{"compound": "Li2ZnAlF7", "space_group": "Imma", "method": "ML-r2SCAN+rVV10", "net moment [μB/atom]": 0.000}